Estimates for ideal, clean interfaces

Compound  Theory  Remark  Ideal work of separation [J m⁻²]
rhombohedral Y₂C(0001)/cubic YAg(110)  ML-estimated r2SCAN+rVV10  -  1.84
Fd-3m NdMg2(111) on P-3m1 Sc2C(0001)  ML-estimated r2SCAN+rVV10  -  1.98
orthorhombic SiB₃(010)/cubic PbS(110)  ML-estimated r2SCAN+rVV10  -  2.21
hexagonal Ti(101̄1)/orthorhombic ScGe(111)  ML-estimated r2SCAN+rVV10  -  2.95
hexagonal WC(112̄0)/monoclinic HfZrO₄(102̄) [ferroelectric hafnia (210)]  ML-estimated r2SCAN+rVV10  this method failed a lab check: work of separation  2.41
hexagonal Os(0001)/monoclinic HfSe₃(001)  ML-estimated r2SCAN+rVV10  this method failed a lab check: work of separation  1.42
orthorhombic Ga(001)/orthorhombic Sb₂S₃(100)  ML-estimated r2SCAN+rVV10  this method failed a lab check: work of separation  0.43
cubic V₃Sb(110)/cubic Lu₂O₃(110)  ML-estimated r2SCAN+rVV10  this method failed a lab check: work of separation  2.39
orthorhombic NiGe(001)/hexagonal CdS(101̄0)  ML-estimated r2SCAN+rVV10  this method failed a lab check: work of separation  0.86
cubic V₃Si(110)/orthorhombic KNbO₃(010)  ML-estimated r2SCAN+rVV10  this method failed a lab check: work of separation  2.26
tetragonal CuGaS₂(101)/rhombohedral RbLuSe₂(101̄4)  ML-estimated r2SCAN+rVV10  -  0.6
Ca(111) on ZrO2(001) (tetragonal zirconia structure)  ML-estimated r2SCAN+rVV10  this method failed a lab check: a work of adhesion's change between two substrates  1.55
orthorhombic SrSn(001)/cubic Co(110)  ML-estimated r2SCAN+rVV10  -  1.9
orthorhombic YCrO₃(001)/cubic ScNiBi(110)  ML-estimated r2SCAN+rVV10  -  1.77
Ti₅Si₃(101̄0) with a Cu(001) overlayer  ML-estimated r2SCAN+rVV10  this method has passed no lab check, and failed one on pairs that react  3.77
Fm-3m Co2FeSi(110) on Fm-3m RbBr(110)  ML-estimated r2SCAN+rVV10  this method failed a lab check: work of separation  0.53
hexagonal AuSn(101̄1)/cubic RbI(110)  ML-estimated r2SCAN+rVV10  this method failed a lab check: work of separation  0.41
cubic CuAu₃(100)/cubic GaN(100)  ML-estimated r2SCAN+rVV10  this method failed a lab check: work of separation  3.11
hexagonal Cr₂AlC(0001)/trigonal Cs₂PtC₂(101̄0)  ML-estimated r2SCAN+rVV10  this method failed a lab check: work of separation  0.83
Ti₂N(111) with an Au(001) overlayer  ML-estimated r2SCAN+rVV10  this method has passed no lab check, and failed one on pairs that react  2.86
YSi(111) with a TiAl(101) overlayer  ML-estimated r2SCAN+rVV10  this method has passed no lab check, and failed one on pairs that react  2.39
hexagonal YCu₅(112̄1)/orthorhombic Fe₃C(110)  ML-estimated r2SCAN+rVV10  -  3.27
Immm RbO(011) on P-3m1 SrMg2Bi2(0001)  ML-estimated r2SCAN+rVV10  -  0.46
cubic LuIr₂(100)/tetragonal LaOCl(001)  ML-estimated r2SCAN+rVV10  this method failed a lab check: work of separation  0.66
Pm-3m Ti3AlC(100) on Pnma CaH2(001)  ML-estimated r2SCAN+rVV10  this method failed a lab check: work of separation  1.31
Ir(111) on K-ended KMgF3(001) (cubic perovskite structure)  ML-estimated r2SCAN+rVV10  this method failed a lab check: a work of adhesion's change between two substrates  0.41
cubic SiGe(110)/cubic AlAs(100)  ML-estimated r2SCAN+rVV10  -  2.1
rhombohedral KYS₂(101̄1)/trigonal SrZn₂As₂(0001)  ML-estimated r2SCAN+rVV10  -  0.55
cubic Al(111)/cubic PrMg(110)  ML-estimated r2SCAN+rVV10  -  1.95
cubic Ir₂P(100)/hexagonal Nb₂GaC(0001)  ML-estimated r2SCAN+rVV10  -  6.62
Pm-3m BaMoO3(100) on Im-3m Cs(100)  ML-estimated r2SCAN+rVV10  -  0.47
Ibam SiS2(100) on 4H SiC(0001)A  ML-estimated r2SCAN+rVV10  -  0.98